Estimated by a model fitted to DFT

monoclinic HfO2, complex of W at a site normally held by Hf and the As_O substitutional defect at nearest-neighbour separation
functional: ML-predicted HSE06
stabilization energy of the pair in As_O(+1) + W_Hf(+2) → As_O–W_Hf(+3): 0.34 eV

4H-SiC, I on Si's site next to interstitial Fe
functional: surrogate HSE06
complex binding energy for total charge 0: 1.08 eV